README: all listed values are machine-learned estimates of what the stated method would give and should not be cited as calculations or measurements. Some random noise has been added.

Estimated pair binding energy (energy of the isolated neutral defects minus that of the neutral pair) for an added Ni atom on top of the layer paired with an adsorbed S atom at nearest-neighbour distance in 1L-MoS2 (ML-hybrid DFT (HSE06)): 1.85 eV.
Property: binding energy (positive if they attract) (between neutral defects); system: the Cl_As-Re_Ga complex in GaAs; ML-hybrid DFT (HSE06) value: 0.18 eV.
ML-hybrid DFT (HSE06) predicts the binding energy (separated minus paired, all defects neutral) for an added Pt atom on top of the layer paired with Sb at a site normally held by Se at nearest-neighbour distance in 1L-WSe2 to be 1.6 eV.
Q: What is the ML-hybrid DFT (HSE06) complex binding energy (positive means attraction) for neutral pair from neutral constituents for an Ag interstitial defect complexed with a Mo interstitial defect in cubic BAs? A: 1.0 eV.
The E_bind for neutral pair from neutral constituents (> 0 is attractive) for the Cr-Ti pair (Cr_{Ti}–Tiᵢ) in rutile (titanium dioxide), according to ML-hybrid DFT (HSE06), is 2.7 eV.
The predicted binding energy (positive if they attract) (between neutral defects) for H on C's site next to Na on Si's site in 3C-SiC (F-43m), using ML-hybrid DFT (HSE06), is 2.8 eV.
The ML-hybrid DFT (HSE06) number for the pair binding energy (positive = bound) for neutral pair from neutral constituents of a Ti–Nb defect pair (Ti_{i}–Nb_{Ga}) in CuAu-I ordered InGaAs2 (P-4m2, ordered alloy structure) is 1.1 eV.
